Machine-learning estimates, not calculations

[estimated r²SCAN+rVV10] Fm-3m Fe3Si(110) on Pnma Ir2Si(100): W_sep = 4.24 J m-2
[estimated r²SCAN+rVV10] bcc Na (110)/orthorhombic IrSi (101) junction: W_sep = 1.76 J m-2